Estimated by a model fitted to DFT

With ML-predicted DFT (r2SCAN), we obtain for interstitial Co diffusion in 3C-silicon carbide (2+ charge state) a migration barrier of 2.52 eV.

With ML-estimated hybrid DFT (HSE06), we obtain for a Li substitutional on Al neighboring an Ag substitutional on Al (Li_Al–Ag_Al) in alpha-aluminium oxide an association energy (positive if bound) for (Ag_Al–Li_Al)^× formed from Ag_Al^× + Li_Al^× of 1.07 eV.